Machine-learning estimates for known or invented materials:

With ML-r2SCAN shifted to the HSE06 gap, we obtain for FeAg6GeF11 (I-4) an onset of direct absorption at 10 per μm of 2.6 eV. Calculations on Ba2ZnP2 (Cmc21) with ML-r2SCAN shifted to the HSE06 gap yield an onset of direct absorption at 10 per μm of 2.2 eV. With ML-r2SCAN+rVV10 shifted to the HSE06 gap, we obtain for monoclinic Al2C3Mo2O8Pb3 (C2/c, #15) an onset of direct absorption at 10 per μm of 2.8 eV. Calculations on triclinic Cs6Ga4O9 (P-1, #2) with ML-r2SCAN shifted to the HSE06 gap yield an onset of direct absorption at 10 per μm of 5.5 eV. With ML-r2SCAN+rVV10 shifted to the HSE06 gap, we obtain for rhombohedral GeSe6Y2Zr (R-3m, #166) an onset of direct absorption at 10 per μm of 2.1 eV. Calculations on SmBr3 (Cmcm) with ML-r2SCAN+rVV10 shifted to the HSE06 gap yield an onset of direct absorption at 10 per μm of 4.8 eV. With ML-r2SCAN shifted to the HSE06 gap, we obtain for orthorhombic S3SeSiTh (Cmmm, #65) an onset of direct absorption at 10 per μm of 3.6 eV. Calculations on trigonal Cu6O5Tl4 (P31c, #159) with ML-r2SCAN shifted to the HSE06 gap yield an onset of direct absorption at 10 per μm of 2.6 eV. With ML-r2SCAN shifted to the HSE06 gap, we obtain for orthorhombic AgCaF6Ir (Cmc21, #36) an onset of direct absorption at 10 per μm of 5.8 eV. Calculations on rhombohedral Ag3O14PtSmTe3 (R-3m, #166) with ML-r2SCAN shifted to the HSE06 gap yield an onset of direct absorption at 10 per μm of 3.8 eV. Calculations on triclinic GeLi9NO11Sn (P-1, #2) with ML-r2SCAN shifted to the HSE06 gap yield an onset of direct absorption at 10 per μm of 5.7 eV. With ML-r2SCAN shifted to the HSE06 gap, we obtain for monoclinic CdCr2In2S8Zn (P2, #3) an onset of direct absorption at 10 per μm of 2.9 eV.